According to ML-DFT-HSE06, lithium on the magnesium site (Li_Mg) in orthorhombic BaMgO₂ (space group Cmcm) (remark: further charges may be stable) has a (0/−) thermodynamic transition level above the valence band edge of 0.7 eV.
According to ML-r2SCAN+rVV10, the interchange of one Te atom and one Ag atom in orthorhombic silver aluminum telluride (space group Pmc2₁) (charge: 0) has a defect formation energy E_form of a closely spaced antisite pair of 2.2 eV.
According to ML-r2SCAN+rVV10 with HSE06 band edges, phosphorus on the sulfur site (P_S) in monoclinic GeSiS₃ (space group P2₁/c) (remark: further charges may be stable) has a (0/−) thermodynamic transition level above the valence band edge of 1.0 eV.
At the ML-DD-RSH-CAM level, antisite nitrogen on the carbon sublattice (N_C) in monoclinic H₁₄C₁₂Br₃N₇ (space group C2/m) (remark: further charges may be stable) shows a (+/0) thermodynamic transition level above the valence band edge of 1.9 eV.
At the ML-r2SCAN with HSE06 band edges level, a hydrogen interstitial defect (Hᵢ) in cubic dimagnesium carbide (space group Fm3̄m) (under the most favorable growth conditions for the defect) (remark: further charges may be stable) shows a formation energy (EF = Eg/2) of 0.7 eV.
At the ML-DFT-r2SCAN level, CoNi2CdC (space group P4/mmm) shows an orientation-averaged linear expansion coefficient α(300 K) of 11 10⁻⁶/K.
According to ML-DFT-r2SCAN, Ba2Ta2Sn (space group P4/mbm) has an estimated electronic band gap of 0.0 eV.
At the ML-DFT-r2SCAN level, the α-Ga₂O₃(0001)–MoSi₂ interface shows an interfacial energy of -0.2 J m-2.
According to ML-DFT-r2SCAN, a neutral titanium vacancy (V_Ti) in tetragonal strontium titanate (space group P4mm) (Ti-rich growth conditions) has a formation energy of 14.4 eV.
According to ML-DD-r2SCANH, trigonal Y₇ScGa₈N₁₆ (space group P3) has an estimated electronic band gap of 3.5 eV.
According to ML-r2SCAN+rVV10, RbZnAuSe2 (space group Cmme) has an effective hole mass of 0.6 m_0.
According to ML-r2SCAN with hybrid band edges, amorphous Mg₀.₆Al₀.₄O₁.₂/Si (remark: a learned potential made the glass; this method failed a lab check) has a conduction band discontinuity (insulator minus the semiconductor) of 1.5 eV.
According to ML-r2SCAN+rVV10 with HSE06 band edges, the cubic BAs(111)B/cubic BaS(100) interface has a valence band offset of the film with respect to the substrate of 2.1 eV.
According to ML-DFT-r2SCAN, rhombohedral Sr₄Ca₁₂Ti₄Ir₉Ru₃O₄₈ (space group R3̄m) has a bulk modulus K of 187 GPa.
According to ML-DFT-r2SCAN, amorphous ZrO₂ with a crystalline PtN metal gate, interfacial oxygen 7 nm⁻² (remark: a learned potential made the glass; this method failed a lab check) has a metal gate effective work function of 5.6 eV.
At the ML-DFT-HSE06 level, germanium on the lanthanum site (Ge_La) in orthorhombic YLaS₃ (space group Pnma) (remark: further charges may be stable) shows a (0/−) thermodynamic transition level above the valence band edge of 0.7 eV.